| Formula | Symmetry | Method | Hole mass [m_e] |
|---|---|---|---|
| NaCa2Zn2As3 | P63/mmc | ML-r2SCAN | 0.37 |
| At₆Cl₁₀Mn₄Rb₅V | #25 | ML-r²SCAN+U+rVV10 | 3.4 |